Estimates for ideal, clean interfaces

* K2PtS2(001) covered by MoSi2(001): surrogate r²SCAN+rVV10 (remark: this method failed a lab check: work of separation) ideal work of separation (W_sep) 0.36 J/m²
* PbSe(111) covered by YI3(0001): surrogate r²SCAN+rVV10 ideal work of separation (W_sep) 0.19 J/m²
* MgSb2O6(001) covered by LaRh(010): surrogate r²SCAN+rVV10 (remark: this method failed a lab check: work of separation) ideal work of separation (W_sep) 3.76 J/m²
* Ag(001) on YTaO4(−111): surrogate r²SCAN+rVV10 (remark: this method failed a lab check: a work of adhesion's change between two substrates) separation work 0.66 J/m²
* InSe(0001) [P6_3/mmc] covered by Ac(111): surrogate r²SCAN+rVV10 (remark: this method failed a lab check: work of separation) ideal work of separation (W_sep) 1.71 J/m²
* Pnma TiSi(210) on C2/m NbSb2(10-1): surrogate r²SCAN+rVV10 ideal work of separation (W_sep) 1.39 J/m²
* Fm-3m Cu(100) on Pm-3m TbHg(110): surrogate r²SCAN+rVV10 ideal work of separation (W_sep) 2.67 J/m²
* Sc(0001) on α-cristobalite-type SiO2(111): surrogate r²SCAN+rVV10 (remark: this method failed a lab check: a work of adhesion's change between two substrates) separation work 2.15 J/m²